A machine-learned model estimated all of the following values to approximate the stated functional; they are not calculations or measurements. Some random noise has been added.

Surrogate hybrid DFT (HSE06) | a gold–cadmium defect pair (Au<sub>Si</sub>–Cd<sub>Ge</sub>) in zincblende SiGe (chemically ordered alloy) | pair binding energy (energy cost of separating the pair) for neutral pair from neutral constituents | 1.3 eV
Surrogate hybrid DFT (HSE06) predicts the interstitial binding energy (relative to the existing neutral cluster and a distant neutral interstitial, positive if bound) for an interstitial chlorine atom held at the dopant-decorated vacancy Ga2V in diamond cubic Si (Fd-3m) to be 4.45 eV.
The surrogate hybrid DFT (HSE06) prediction for the interstitial binding energy (relative to the existing neutral cluster and a distant neutral interstitial, positive if bound) of a single C2V defect in diamond cubic Si (Fd-3m) with the sodium interstitial attached is 3.60 eV.
When the vacancy-dopant cluster Te3V in silicon after capturing a single boron interstitial is treated with surrogate hybrid DFT (HSE06), the interstitial binding energy (relative to the existing neutral cluster and a distant neutral interstitial, positive if bound) is 1.7 eV.
For Ga on Si's site next to interstitial Ag in diamond cubic Si (Fd-3m), the binding energy of the complex (isolated defects minus complex) for neutral defects expected from surrogate hybrid DFT (HSE06) is 1.6 eV.
Based on surrogate hybrid DFT (HSE06), the E_b (neutral pair from neutral constituents, energy released on pairing) for the N-H pair (N_Si–H_i) in zincblende Si0.5Ge0.5 (No. 216, ordered arrangement of the alloy atoms) is estimated at 2.1 eV.
The entry for a complex of one vacancy and three Bi and one Be on adjoining lattice sites in diamond-cubic Ge (Fd-3m) records the surrogate hybrid DFT (HSE06) total binding energy (energy released on assembling the neutral cluster from isolated neutral defects) as 5.6 eV.
If you need the E<sub>bind</sub> (neutral pair from neutral constituents, energy released on pairing) for Sn<sub>Ge</sub>-Ni<sub>i</sub> in Ge, surrogate hybrid DFT (HSE06) gives about 0.18 eV.
For a system consisting of the vacancy-centred SV cluster in Ge after capturing the fluorine interstitial (remark: all defects neutral), the surrogate hybrid DFT (HSE06) incremental interstitial binding energy is about 1.6 eV.
Within the surrogate hybrid DFT (HSE06) approximation, the binding energy Eb (positive if bound) for neutral defects for Au on Si's site next to interstitial C in diamond cubic Si (Fd-3m) takes the value 1.0 eV.
